Surrogate-model predictions

Formula & Symmetry & Case & Theory & Remark & Result \\
\hline
bulk hexagonal BN & - & nearest-neighbour configuration of one Cl atom in place of a host N atom and substitutional B on the N site & ML-estimated HSE06 & - & energy released by the reaction B_N(-1) + Cl_N(0) → B_N–Cl_N(-1) 1.97 eV \\
sapphire (Al2O3) & - & interstitial Na adjacent to S on the O sublattice & ML-estimated HSE06 & shallow levels aren't counted & +5/+3 transition level relative to the CBM (downward) 7.93 eV \\
monoclinic HfO2 & P21/c & nearest-neighbour configuration of one S atom in place of a host O atom and the P_Hf substitutional defect & ML-HSE06 & - & complex binding energy with E_F at the host's own trapped hole's level 0.14 eV \\
GaP & F-43m & interstitial palladium diffusion, zinc-blende, charge +1 & estimated r2SCAN & - & rate-limiting migration barrier 0.37 eV \\
diamond & - & Sn on the C site beside Lu in place of one C atom & surrogate HSE06 & - & energy gain upon Lu_C(-1) + Sn_C(0) → Lu_C–Sn_C(-1) -0.2 eV \\
CaF2 & Fm-3m & first-neighbour pair formed by Be at a site normally held by Ca and Mn at an interstitial site & ML-HSE06 & shallow levels aren't counted & E(+4/+3) − E_VBM 0.92 eV \\
wurtzite GaN & P63mc & Mg_Ga-V_Ga complex & surrogate HSE06 & - & binding energy (positive if they attract) (Mg_Ga(-1) + v_Ga(+1) → Mg_Ga–v_Ga(0)) 0.56 eV \\
wurtzite AlN & - & nearest-neighbour pair of In at a site normally held by Al and substitutional As on the N site & ML-predicted HSE06 & shallow levels aren't counted & thermodynamic +1/0 level above the valence band 1.37 eV \\
SiC & P63mc & interstitial Cr with charge +2, 4H & ML-r2SCAN & - & activation energy for migration 3.09 eV \\
rock-salt MgO & - & iron replacing a magnesium atom paired with gallium on the magnesium site & ML-HSE06 & shallow levels aren't counted & location of ε(+1/-1) above the valence band edge 5.51 eV \\
α-quartz SiO2 & - & nearest-neighbor pair of interstitial C and Y on the Si site & ML-predicted HSE06 & shallow levels aren't counted & thermodynamic -1/-3 level above the valence band 6.5 eV \\
Cu2O & - & interstitial B [+3], cuprite & estimated r2SCAN & - & hopping barrier for long-range diffusion 1.03 eV \\